Machine-learning estimates, not calculations

[ML-DFT-HSE06] hexagonal lanthanum oxide (space group P-3m1), (Zn_La–Zr_La) defect complex (remark: shallow levels aren't counted): (0/-2) charge transition level above the VBM = 4.76 eV
[estimated DFT-HSE06] sapphire (alumina), (Sn_Al–Sn_Al) defect complex (remark: shallow levels aren't counted): (0/-2) charge transition level above the VBM = 6.24 eV
[ML-predicted DFT-HSE06] zinc-blende SiGe, (B_Ge–Pt_Ge) defect complex, ordered alloy (remark: shallow levels aren't counted): (-1/-2) charge transition level above the VBM = 0.9 eV
[ML-DFT-HSE06] diamond cubic silicon, complex of H in an interstitial position and vanadium in an interstitial position (remark: shallow levels aren't counted): (+1/0) charge transition level above the VBM = 0.65 eV
[ML-estimated DFT-HSE06] zincite (zinc oxide), (Re_Zn–Sc_Zn) defect complex (remark: shallow levels aren't counted): (+4/+3) charge transition level above the VBM = 0.66 eV
[ML-DFT-HSE06] rock-salt magnesium oxide, (C_O–Hf_Mg) defect complex (remark: shallow levels aren't counted): (+5/+4) charge transition level above the VBM = 0.93 eV
[ML-DFT-HSE06] cubic diamond (carbon), (Mn_i–Mn_i) defect complex (remark: shallow levels aren't counted): (+2/+1) charge transition level above the VBM = 2.63 eV
[surrogate DFT-HSE06] monoclinic hafnium oxide (space group P2_1/c), (Mg_Hf–Se_O) defect complex (remark: shallow levels aren't counted): (0/-2) charge transition level above the VBM = 2.55 eV